Estimates from a network trained on simulations for known or invented materials (not simulated directly)

According to ML-DD-RSH-CAM, a N vacancy defect in Sc2B3N5 (space group No. 14) (remark: further charges may be stable) has a (+/0) defect level above the top of the valence band of 3.04 eV.